Estimated by a model fitted to DFT

ML-estimated r2SCAN+rVV10 predicts that Pt3Sn(111) on MoB2(10−14) (rhombohedral MoB2 structure) (remark: this method has passed no lab check, and failed one on pairs that react) has an interface separation energy of 3.5 J/m².
ML-estimated r2SCAN+rVV10 predicts that Pnma FeB(210) on C2/m Nb2Se(001) has a work of separation per unit area of 1.8 J/m².
ML-estimated r2SCAN+rVV10 predicts that LaSn3 (110) grown on ZrN (100) has a work of separation per unit area of 1.5 J/m².
ML-estimated r2SCAN+rVV10 gives ZrNi3 (10-10) grown on CaNb2O6 (010) (remark: this method failed a lab check: work of separation) a work of separation per unit area of 1.6 J/m².
ML-estimated r2SCAN+rVV10 gives V6Si5 (011) grown on YRh2 (110) a work of separation per unit area of 4.2 J/m².
ML-estimated r2SCAN+rVV10 predicts that Nb(110) on MoSi2(001) (molybdenum disilicide structure) (remark: this method has passed no lab check, and failed one on pairs that react) has an interface separation energy of 4.4 J/m².
ML-estimated r2SCAN+rVV10 gives LiGa (111) grown on CrSb (10-10) a work of separation per unit area of 1.1 J/m².
ML-estimated r2SCAN+rVV10 gives RuAl (110) on a MoO2 (100) (tugarinovite structure) substrate (remark: this method has passed no lab check, and failed one on pairs that react) an interface separation energy of 2.2 J/m².
ML-estimated r2SCAN+rVV10 gives Ru7B3 (11-20) grown on rhombohedral LaAlO3 (11-20) (remark: this method failed a lab check: work of separation) a work of separation per unit area of 1.7 J/m².
ML-estimated r2SCAN+rVV10 predicts that Al (111) grown on TiSi2 (010) [Fddd] has a work of separation per unit area of 2.5 J/m².
ML-estimated r2SCAN+rVV10 gives RuAl(110) on SiO2(001) (α-cristobalite structure) (remark: this method failed a lab check: a work of adhesion's change between two substrates) an interface separation energy of 1.9 J/m².
ML-estimated r2SCAN+rVV10 gives Pt (111) grown on RbAgO (110) (remark: this method failed a lab check: work of separation) a work of separation per unit area of 0.9 J/m².
ML-estimated r2SCAN+rVV10 predicts that Ru (0001) grown on ZrIr3 (111) has a work of separation per unit area of 6 J/m².
ML-estimated r2SCAN+rVV10 gives P4132 Ta3Al2C(110) on F-43m SiGe(110) (remark: this method failed a lab check: work of separation) a work of separation per unit area of 3 J/m².
ML-estimated r2SCAN+rVV10 predicts that NbAs (001) grown on ThN (100) has a work of separation per unit area of 2.5 J/m².
ML-estimated r2SCAN+rVV10 gives TiRe (100) grown on RbLuO2 (10-14) (remark: this method failed a lab check: work of separation) a work of separation per unit area of 1.2 J/m².
ML-estimated r2SCAN+rVV10 gives TiH2 (101) grown on AlN (0001)A (remark: this method failed a lab check: work of separation) a work of separation per unit area of 2.9 J/m².
ML-estimated r2SCAN+rVV10 predicts that I4/mmm Bi2O2Se(103) on Imma BaPbO3(001) has a work of separation per unit area of 1.1 J/m².
ML-estimated r2SCAN+rVV10 predicts that Pm-3m CuAu3(111) on Fm-3m Cu(110) has a work of separation per unit area of 3 J/m².
ML-estimated r2SCAN+rVV10 gives Nb2B3 (010) grown on Nb4O5 (100) a work of separation per unit area of 4.4 J/m².
ML-estimated r2SCAN+rVV10 predicts that P4/mmm TiAl(001) on R-3m Y2C(0001) has a work of separation per unit area of 2.8 J/m².
ML-estimated r2SCAN+rVV10 predicts that YH2 (110) grown on cubic TaN (100) has a work of separation per unit area of 1.9 J/m².
ML-estimated r2SCAN+rVV10 gives SrCO3 (100) grown on Ca3BN3 (110) a work of separation per unit area of 0.9 J/m².
ML-estimated r2SCAN+rVV10 predicts that La (111) on an OsB2 (110) (ruthenium diboride structure) substrate (remark: this method has passed no lab check, and failed one on pairs that react) has an interface separation energy of 3.3 J/m².